Task: estimate the ML-r2SCAN+rVV10 result for monolayer PtSe2/Tl(10-10).
Answer: ideal work of separation (unrelaxed) 0.53 J m-2

Q: What does ML-r²SCAN give for the (112) surface of KIrIn5 (P4/mmm)?
A: The work function is 3.55 eV.

Q: What does ML-r²SCAN give for FeIrSi(001) surface (Pnma)?
A: The work function is 4.65 eV.

Q: What does ML-HSE06 with spin–orbit coupling give for the Al/AlAs heterojunction, strained to GaAs (110) (remark: this method failed a lab check)?
A: The hole barrier from Al into AlAs is 0.12 eV.

Q: What does ML-r²SCAN give for Zr5IrZn4 (P4/mmm)?
A: The bulk modulus is 126 GPa.

Task: estimate the ML-r²SCAN result for TiAg2 (P2_1/m).
Answer: ωp 2.91 eV

Q: What does ML-r2SCAN+rVV10 with HSE06 band edges give for a Cl_Se center in CsAs2Se3 (Pnma) (remark: further charges may be stable)?
A: The (0/-1) acceptor level above the valence band is 1.32 eV.

Task: estimate the ML-RPBE result for the (011) surface of Y6ScIn5 (Immm).
Answer: DFT-RPBE adsorption energy E_ads of H -0.80 eV

Q: What does ML-r²SCAN give for the (001) surface of KBe4As3 (I-4m2)?
A: The surface energy σ is 0.46 J m-2.

Q: What does ML-r²SCAN give for Nb5Si3 on CdS(0001)?
A: The interface energy is 0.53 J m-2.

Q: What does ML-r²SCAN give for BaSi(AsO4)2 (C2/m)?
A: The me* is 0.52 m_0.

Q: What does ML-HSE give for a H_i center in BN (F-43m) (remark: further charges may be stable)?
A: The (+1/0) donor level above the valence band is 3.85 eV.

Task: estimate the ML-r2SCAN+U result for AcNiTcO6 (P312).
Answer: mh* 3.7 m_0

Task: estimate the ML-r2SCAN+rVV10 result for Cd4SiTe6 (Cc) (at 300 K).
Answer: isotopically pure κph 1.10 W m⁻¹ K⁻¹

Q: What does ML-r²SCAN give for SrPd3Ga2(201) surface (C2/m)?
A: The work function is 2.92 eV.

Q: What does ML-r2SCAN+rVV10 give for monolayer PdSe2/NiSi2(111)?
A: The ideal work of separation (unrelaxed) is 1.84 J m-2.